Surrogate-model predictions

* 2H-tungsten(IV) sulfide, vacancy–Cl complex (V_S–Cl_S): estimated hybrid DFT (HSE06) binding energy (positive if they attract) (Cl_S(+1) + v_S(-1) → Cl_S–v_S(0)) 0.66 eV